# Machine-learning estimates (not simulated directly)

ZnCoFe4O8 (R3m), neutral O vacancy, O-rich; ML-DFT (r2SCAN); ΔEf: 3.97 eV
As5In5Se4Te6 (R3, rhombohedral); ML-r2SCAN+rVV10 (remark: without LO-TO splitting); highest Γ-point phonon frequency: 236 cm⁻¹
NaNp4O12 (P-1, triclinic), (016) face, from the bulk band edges; ML-r2SCAN+U; ionization potential: 6.53 eV
Cu2S4Se4V3Zn (Imma, orthorhombic); ML-DFT (r2SCAN) (remark: without LO-TO splitting); highest Γ-point phonon frequency: 376 cm⁻¹
Rb3GaO4 (P21/c), (110) surface; ML-DFT (r2SCAN); ionization potential: 2.98 eV
CoGa/InGaP2(001) interface; ML-DFT (r2SCAN); interfacial energy: 0.72 J/m²
tetragonal O4TiZn2, N_O center; ML-r2SCAN with HSE06 band edges (remark: further charges may be stable); (0/+) level relative to the valence band maximum: 1.18 eV
PdSe3 (Pmmn, orthorhombic); ML-r2SCAN+rVV10; formation energy per atom: -0.11 eV/atom
BaO6Sr5 (Cm, monoclinic); ML-hybrid DFT (HSE06); formation energy per atom: -2.70 eV/atom
RbNdO2(0001) [R-3m]/potassium sulfide (111) [Fm-3m] interface; ML-r2SCAN+rVV10 (remark: this method failed a lab check); work of separation: 0.45 J/m²
Bi2Ca8IPo2SbTe2 (P21, monoclinic); ML-DFT (r2SCAN); Tr(κL)/3 of the isotopically pure material at 300 K (BTE, r2SCAN functional): 1.30 W m⁻¹ K⁻¹
CoMg3Sb2 (P4/mmm, tetragonal); ML-DFT (r2SCAN); bulk modulus B: 56 GPa
amorphous La50Si46B4 oxide; ML-DFT (r2SCAN) (remark: a learned potential made the glass); static k value: 14.2
a-Sb14Si15S47Te24; ML-r2SCAN+D3 (remark: a learned potential made the glass); estimated bandgap without tail states: 1.59 eV
amorphous 63HfO2-23.3Ta2O5-13.7Y2O3 (mol%); ML-r2SCAN+rVV10 (remark: a learned potential made the glass); mass density ρm: 8.22 g/cm^3
CCa5O11Si2 (P-6, hexagonal); ML-DFT (r2SCAN); modulus of elasticity in shear: 44.3 GPa